compound & space group & case & theory & remark & result \\
\hline
Y2Sc4Cr3Sb3O18 & P21212 & at 300 K & ML-r²SCAN+U & - & coherences' conductivity κ$_{C}$ as a percentage of total lattice thermal conductivity 16.7 \\
tetragonal PbCs$_{2}$Br$_{4}$Cl$_{2}$ & I4/mmm & - & ML-r²SCAN+rVV10 & - & hole effective mass along the c axis 1.45 m0 \\
Ce10H10I3Br2Cl15 & P3m1 & - & ML-r²SCAN+rVV10 shifted to the HSE06 gap & - & long-wavelength birefringence 0.049 \\
tetragonal Zn$_{2}$CuY$_{5}$ & I4/mcm & - & ML-r2SCAN & - & reflectivity (550 nm) 59.3 % \\
Ge11H10BrNO2 & P21 & - & ML-r2SCAN & - & r2SCAN band gap without spin-orbit coupling 1.94 eV \\
trigonal SnAl$_{2}$Sr$_{3}$O$_{9}$ & P-3m1 & - & ML-r2SCAN & - & bulk modulus B 161 GPa \\
Mg3Cu3(WO4)4 & P1 & - & ML-r²SCAN+U and HSE06 & - & effective g$_{33}$ along the optimum direction 35 mV m/N \\
C11H14ClN3O2S & P-1 & - & ML-r²SCAN with spin–orbit coupling & - & conduction-band spin-splitting coefficient α 0.0000 eV Å \\
Ce2Na2O2SeS & P4mm & - & ML-r2SCAN & - & bulk modulus B 56 GPa \\
CrCoRuGe & F-43m & - & ML-r2SCAN & - & elastic tensor component C$_{11}$ 265 GPa \\
amorphous Co$_{0.47}$Au$_{0.18}$Ta$_{0.14}$Si$_{0.21}$ & - & - & ML-r2SCAN & a learned potential made the glass & average nearest-neighbor bond length 2.638 angstrom \\
amorphous Zn$_{0.6}$Ta$_{0.21}$In$_{0.19}$O$_{1.41}$ & - & - & ML-r²SCAN with HSE06's shift & a learned potential made the glass; this method failed a lab check & refractive index at 633 nm 2.061 \\